A machine-learned model estimated all of the following values to approximate the stated functional; they are not calculations or measurements. Some random noise has been added.

The predicted interface segregation energy for a single fluorine interstitial at an interface site in the Al/Si(111) stack (remark: an idealized interface), using surrogate r²SCAN, is -1.6 eV.
Note on selenium occupying one Si site at the plane of contact between Lu and Si(110) (remark: an idealized interface): segregation energy per dopant atom with surrogate r²SCAN is -3.4 eV.
We consider substitutional tin on the Ge site at the interface of Ge(111) with an overlayer of NiGe (remark: an idealized interface), for which the surrogate r²SCAN segregation energy is -0.4 eV.
This section concerns an interface between Zr$_{3}$In and Si(001) containing indium occupying one Si site (remark: an idealized interface), whose dopant segregation energy (best interface site relative to the semiconductor interior, negative if the interface is preferred) in surrogate r²SCAN is -1.5 eV.
For reference, the surrogate r²SCAN interface segregation energy (referenced to the dopant inside the semiconductor, negative if the best interface site attracts it) for substitutional indium on the Si site at the interface of Si(001) with an overlayer of Ca$_{5}$Ge$_{3}$ (relaxed from COD 1525750) (remark: an idealized interface) is about -1.9 eV.
The surrogate r²SCAN segregation energy (final minus initial energy as the dopant leaves the semiconductor interior for the best interface site) for Hf (hcp) on SiGe(001) with a single beryllium atom replacing Si at the interface (remark: an idealized interface) is -2.0 eV.
Surrogate r²SCAN puts the segregation energy (energy change on moving the dopant from inside the semiconductor to its most stable interface site) for gallium at a site normally held by Si at the plane of contact between Gd (hcp) and Si(001) (remark: an idealized interface) at -1.10 eV.
Modelling a single lithium interstitial sitting between the amorphous Al$_{0.6}$Nd$_{0.4}$O$_{1.5}$ film and the Si(001) surface (remark: an idealized interface; a learned potential made the glass) with surrogate r²SCAN, one finds that the segregation energy (dopant energy at the best interface site minus that inside the semiconductor) is -1.89 eV.
